Cs2RbBi2Li3O12 (space group P21/m) was studied in ML-r2SCAN+rVV10, where its bulk modulus equals 39.3 GPa. MoSi₂(110) with a CuPd(110) overlayer was studied in ML-r2SCAN+rVV10 (remark: this method failed a lab check), where its ideal work of separation (W_sep) equals 3.81 J m-2. Within ML-r2SCAN meta-GGA, a La₂V₂N₅(100) slab (space group C2/m) is found to have a workfunction of 2.48 eV. Al2AsP (space group P-4m2) was studied in ML-r2SCAN+rVV10, where its rigidity modulus equals 47.4 GPa. Within ML-r2SCAN meta-GGA, a neutral vacancy on the N sublattice (v_N) in V₂GaN (space group P6₃/mmc) (N-rich growth conditions) is found to have an energy of formation of 3.17 eV. Within ML-r2SCAN, quasi-harmonic to first order, AlScSe4 (space group P21/c) is found to have an αV/3 at 300 K (r2SCAN) of 11.6 ppm/K. non-crystalline Ta₀.₇₃Ca₀.₂₇O₁.₀₆₉N₀.₆₈₄ was studied in ML-r2SCAN+rVV10 (remark: a learned potential made the glass), where its tensile modulus equals 110 GPa. Within an ML model of the study of a defect (r2SCAN, against HSE06's band edges), In-site Mg (MgIn) in In₃GaO₆ (space group R3̄) (remark: further charges may be stable) is found to have an E_form (mid-gap Fermi level, growth conditions favoring the defect) of 1.58 eV. Y₃ScInAgIr (space group Amm2) was studied in ML-r2SCAN meta-GGA, where its bulk modulus equals 76 GPa. Within ML-r2SCAN meta-GGA, the AlN(0001̄)–ZrRh₃ interface is found to have an interfacial energy of 1.94 J m-2. Hf₃Ta₃Pd₂N₂ (space group P6̄m2) was studied in ML-r2SCAN meta-GGA, where its Drude plasma frequency equals 3.17 eV. Be-site Au (AuBe) in β-beryllium monoxide was studied in ML-r2SCAN with HSE06 band edges (remark: further charges may be stable), where its E(+/0) - E_VBM equals 2.56 eV. A native Ti interstitial (Tiᵢ) in KNdTi₂O₆ (space group Fm3̄m) was studied in ML-DD-RSH-CAM (remark: further charges may be stable; 4f levels left out), where its E(+/0) - E_VBM equals 4.12 eV. Within ML-HSE06 hybrid DFT, non-crystalline 68.2MgO·18.2SiO₂·8Y₂O₃·5.7Ta₂O₅ (remark: a learned potential made the glass) is found to have an estimated bandgap energy with band tails included of 5.10 eV. KNaTc₂O₆ (space group Fm3̄m) was studied in ML-r2SCAN meta-GGA, where its bulk modulus equals 201 GPa. Within ML-r2SCAN meta-GGA, Hf₃MoB₄ (space group Pm) is found to have an enthalpy of formation of -0.81 eV/atom. Sc₄Al₂Ag₂GePt₅ (space group Cmmm) was studied in ML-r2SCAN meta-GGA, where its rigidity modulus equals 51 GPa. non-crystalline 31.9Nb₂O₅·61.1WO₃·6.9B₂O₃ was studied in ML-r2SCAN with HSE06's shift (remark: a learned potential made the glass; this method failed a lab check), where its estimated Eg (Tauc) equals 4.03 eV. La₄Ga₅Al (space group R3m) was studied in ML-r2SCAN meta-GGA, where its bulk modulus equals 61 GPa. Within ML-r2SCAN meta-GGA, pyrochlore lanthanum zirconium oxide is found to have a bulk modulus of 167 GPa. Within ML-r2SCAN+rVV10, hexagonal Mg(101̄0) with a cubic Rb₂PtCl₆(111) overlayer (remark: this method failed a lab check) is found to have a separation work of 1.21 J m-2. a-Ti₃₇Ta₃₅Ni₂₈ was studied in ML-r2SCAN meta-GGA (remark: a learned potential made the glass), where its density equals 10.34 g/cc. Within ML-r2SCAN meta-GGA, HfO₂ with a crystalline PdRe metal gate, interfacial oxygen 4.5 nm⁻² (remark: a learned potential made the glass; this method failed a lab check) is found to have an effective work function of 5.16 eV. Within ML-r2SCAN+rVV10, non-crystalline Si₀.₇Ca₀.₃O₀.₅₀₈N₀.₇₉₅ (remark: a learned potential made the glass) is found to have a ΔEf of -1.94 eV/atom. Within ML-r2SCAN meta-GGA, a-Zr₅₆Y₂₄Al₂₀ (remark: a learned potential made the glass; the modulus is about 15% above a fully relaxed glass's) is found to have a tensile modulus of 67 GPa. Within ML-HSE06+SOC, the AlAs₀.₁₂₅P₀.₃₇₅Sb₀.₅/In₀.₀₆₂₅Al₀.₆₂₅Ga₀.₃₁₂₅As₀.₄₃₇₅Sb₀.₅₆₂₅ heterojunction, coherently strained to (001)-oriented GaSb (remark: this method failed a lab check) is found to have a conduction band offset of In₀.₀₆₂₅Al₀.₆₂₅Ga₀.₃₁₂₅As₀.₄₃₇₅Sb₀.₅₆₂₅ with respect to AlAs₀.₁₂₅P₀.₃₇₅Sb₀.₅ of 0.29 eV. 1L GeS on a Ni(111) electrode was studied in ML-r2SCAN+rVV10 with HSE06 band edges (remark: this method failed a lab check), where its φBn equals 0.93 eV. TaIOF₈ (space group Pna2₁) was studied in ML-r2SCAN+rVV10, where its enthalpy of formation equals -2.56 eV/atom. Within an ML model of the study of a defect (r2SCAN, against HSE06's band edges), Cr-site P (PCr) in MgCr₅S₈ (space group I4̄m2) (remark: further charges may be stable) is found to have an E_form (mid-gap Fermi level, growth conditions favoring the defect) of 1.66 eV. a TaO₁.₈₂N₀.₄₅/1L WSe₂ gate stack was studied in ML-r2SCAN with hybrid band edges (remark: a learned potential made the glass; this method failed a lab check), where its CBO (Ta₁O₁.₈₂N₀.₄₅ relative to WSe₂) equals 0.05 eV. Hf₅Co₄Ru (space group P4/mmm) was studied in ML-r2SCAN meta-GGA, where its enthalpy of formation equals -0.48 eV/atom. non-crystalline Y₀.₅₃Si₀.₂₅Ta₀.₂₂O₁.₂₇₄N₀.₃₈₁ was studied in an ML model of a learned potential, where its density equals 5.47 g/cc.